monoclinic SnTeO4 (C2/m), at T = 300 K
functional: ML-r2SCAN+rVV10
lattice thermal conductivity without isotope scattering: 11 W/m-K

F-43m BeTe(111)B on P-3m1 MgBr2(0001)
functional: ML-r2SCAN+rVV10
remark: this method failed a lab check
work of separation: 0.3 J/m²

a-B0.66Si0.19Y0.15O1.59
functional: ML-r2SCAN+rVV10
remark: a learned potential made the glass
material density: 2.7 g/cm³

WSSe monolayer (S side down) supported on Cu3Au (111)
functional: ML-r2SCAN+rVV10 with HSE06 band edges
remark: this method failed a lab check
n-type Schottky barrier: 0.5 eV

rhombohedral Rh4Sr2Hf (11-20) surface (R-3m)
functional: ML-r²SCAN
work function Φ: 3.2 eV

orthorhombic cesium metaphosphate (Cmce), at T = 300 K
functional: ML-r²SCAN
lattice thermal conductivity without isotope scattering: 1.0 W/m-K

RbAlSiO4 (Pna21), Ba on Rb's site, in the growth that favours it most
functional: ML-r2SCAN with HSE06 band edges
remark: further charges may be stable
ΔHf (EF = E_VBM + Eg/2): -0.8 eV

Co0.52Ni0.27W0.05P0.16 metallic glass
functional: ML-r²SCAN
remark: a learned potential made the glass; the modulus is about 15% above a fully relaxed glass's
E: 152 GPa

C21H15FO2 (P-6m2)
functional: ML-r2SCAN+rVV10
heat of formation: -0.1 eV atom⁻¹

tetragonal CeC2O6 (I-42d)
functional: ML-r²SCAN
bulk elastic modulus: 84 GPa

tetragonal In4Sc5Y (P4/mmm)
functional: ML-r²SCAN
heat of formation: -0.4 eV atom⁻¹

rhombohedral TaSc2RbO6 (R-3)
functional: ML-PBE0
high-frequency dielectric constant ε∞: 3.1